Machine-learning estimates, not calculations

Task: estimate the ML-r2SCAN+rVV10 result for the Pnma GeSe(100)/P-3m1 ZrSe2(0001) interface.
Answer: interfacial work of separation 0.34 J m⁻²

Task: estimate the ML-r2SCAN+rVV10 result for P63/mmc ZrNi3(10-10) on P63/mmc PtSb(10-10).
Answer: interfacial work of separation 2.49 J m⁻²

Task: estimate the ML-r2SCAN+rVV10 result for the P6_3/mmc Hf2S(0001)/Cccm SrGa2Te4(010) interface (remark: this method failed a lab check: work of separation).
Answer: interfacial work of separation 1.67 J m⁻²

Task: estimate the ML-r2SCAN+rVV10 result for the P6_3/mmc Co(10-10)/Pm-3m ScPd3(100) interface.
Answer: interfacial work of separation 3.63 J m⁻²